Machine-learning estimates for materials that may not exist (not first-principles results):

Formula & Space group & Method & Estimated energy gap [eV] \\
\hline
Sr3In2Ge4 & C2/m & ML-r2SCAN & 0.00 \\
Mo2CuO7 & P21 & ML-r2SCAN+rVV10 & 1.31 \\
Cr2Ba3O8 & C2/m & ML-r2SCAN+U & 0.38 \\
NbTiSb & I4/mmm & ML-r2SCAN & 0.00 \\
MnCeRb2O4 & P2/c & ML-r2SCAN+U & 1.55 \\
AuIr2Sr4 & R-3m & ML-r2SCAN & 0.00 \\
BiPd6Zr2 & C2/m & ML-r2SCAN & 0.00 \\
BaCaF4 & Cmc21 & ML-r2SCAN+U & 7.16 \\